Neural-network predictions for possibly hypothetical materials.

formula; space group; theory; remark; result
CdAu2SiSe2S2; C2; ML-r2SCAN+rVV10; -; me* 0.34 m_0
Lu0.63Ta0.37O0.748N0.748 glass; -; ML-r2SCAN+rVV10; a learned potential made the glass; E-modulus 129 GPa